the β-Ga$_{1.25}$Al$_{0.75}$O$_{3}$/β-Ga$_{0.75}$Al$_{1.25}$O$_{3}$ interface (substrate: β-Al$_{0.25}$In$_{0.25}$Ga$_{1.5}$O$_{3}$(001)) was studied in an ML model of a dielectric-dependent hybrid+SOC (remark: this method failed a lab check), where its band offset CBM(β-Al$_{1.25}$Ga$_{0.75}$O$_{3}$) − CBM(β-Al$_{0.75}$Ga$_{1.25}$O$_{3}$) equals 0.45 eV.